| Formula | Space group | Case | Method | Remark | Transition level above valence band (+1/0) [eV] |
|---|---|---|---|---|---|
| In3LuSc2Se6 | C2/m | fluorine at the selenium position | ML-HSE06 hybrid DFT | further charges may be stable | 0.61 |
| CaCdSnSrTe4 | P1 | tellurium self-interstitial | ML-r2SCAN+rVV10 with HSE06 band edges | further charges may be stable | 0.19 |
| Ra2Zn2Ge3O8 | P-1 | interstitial O | ML-HSE06 hybrid DFT | further charges may be stable | 0.61 |
| Li8N2Se | I41md | phosphorus at the selenium position | ML-r2SCAN with HSE06 band edges | further charges may be stable | 0.29 |
| RuPSe | P21/c | Zn on Se's site | ML-r2SCAN with HSE06 band edges | further charges may be stable | 0.33 |
| Pb3GeO5 | P21 | Sc on Pb's site | ML-DD-RSH-CAM | further charges may be stable | 3.79 |
| CaMoO4 | I41/a | interstitial O | ML-r2SCAN with HSE06 band edges | further charges may be stable | 1.24 |
| Ba2GaGeN | P21/m | P on N's site | ML-HSE06 hybrid DFT | further charges may be stable | 0.02 |
| Pd3Se8Ta2 | Pbam | iron at the tantalum position | ML-r2SCAN with HSE06 band edges | further charges may be stable | 0.38 |
| CaMg3(CO3)4 | R32 | F on O's site | ML-r2SCAN with HSE06 band edges | further charges may be stable | 3.89 |
| Ge2MgO7Sr2 | P-421m | nitrogen at the germanium position | ML-r2SCAN with HSE06 band edges | further charges may be stable | 2.50 |
| BiInSe3 | R3m | tin at the indium position | ML-r2SCAN+rVV10 with HSE06 band edges | further charges may be stable | 0.82 |
| ordered BeSe0.2S0.8 | I4/mmm | sulfur vacancy | ML-DD-RSH-CAM | further charges may be stable | 2.49 |
| MoN3Y | P21/m | molybdenum vacancy | ML-HSE06 hybrid DFT | further charges may be stable | 1.84 |
| NbRuSb | F-43m | manganese at the antimony position | ML-r2SCAN with HSE06 band edges | further charges may be stable | 0.29 |
| tetragonal lanthanum niobate | - | fluorine at the oxygen position | ML-r2SCAN with HSE06 band edges | further charges may be stable | 4.35 |
| CuP3Si2 | Cmc21 | phosphorus vacancy | ML-HSE06 hybrid DFT | further charges may be stable | 0.32 |
| AgGaSiS4 | I-4 | O on S's site | ML-r2SCAN with HSE06 band edges | further charges may be stable | 0.23 |
| BiAlO3 | R3c | Si on Al's site | ML-DD-RSH-CAM | further charges may be stable | 4.65 |
| AcNiSb | F-43m | antimony vacancy | ML-HSE06 hybrid DFT | further charges may be stable | 0.47 |
| Zn2SnSiAs4 | I-4 | Au on Si's site | ML-r2SCAN with HSE06 band edges | further charges may be stable | 0.22 |
| Ag2Ti6O13 | C2/m | interstitial O | ML-HSE06 hybrid DFT | further charges may be stable | 0.71 |
| N3WY | C2/c | nitrogen vacancy | ML-r2SCAN with HSE06 band edges | further charges may be stable | 2.63 |
| As3BaKO9 | P212121 | potassium self-interstitial | ML-HSE06 hybrid DFT | further charges may be stable | 4.58 |
| tin nitride | Fd-3m | sulfur at the nitrogen position | ML-r2SCAN with HSE06 band edges | further charges may be stable | 1.66 |
| H6IrLiTl2 | P-3m1 | iridium on the thallium site | ML-r2SCAN with HSE06 band edges | further charges may be stable | 1.28 |
| LaTmS3 | Pnma | Eu on Tm's site | ML-HSE06 hybrid DFT | further charges may be stable; 4f levels left out | 0.01 |
| Rb2PtF6 | Fm-3m | interstitial H | ML-DD-RSH-CAM | further charges may be stable | 4.89 |
| BaLa2O5Pt | P4/mbm | thorium at the barium position | ML-r2SCAN with HSE06 band edges | further charges may be stable | 2.83 |
| WO3 | P21/m | interstitial O | ML-HSE06 hybrid DFT | further charges may be stable | 1.71 |
| magnesium silicon arsenide | I-42d | lithium at the magnesium position | ML-r2SCAN with HSE06 band edges | further charges may be stable | 0.01 |